Estimated by a model fitted to DFT

Within ML-estimated HSE06, Pd_i migration in cadmium(II) telluride (CdTe) in #216 (zinc-blende, neutral charge state) is found to have a migration barrier of 0.48 eV.

Re_i migration in zirconium(IV) oxide (ZrO2) in #14 (monoclinic, 2+ charge state) was studied in ML-estimated r2SCAN, where its migration barrier equals 3.12 eV.

Pd_i migration in gallium sesquioxide (Ga2O3) in #12 (β-phase, 1+ charge state) was studied in ML-r2SCAN, where its migration barrier equals 0.29 eV.

Pt_i migration in elemental silicon (Si) in #227 (diamond-cubic, 2+ charge state) was studied in ML-r2SCAN, where its migration barrier equals 0.77 eV.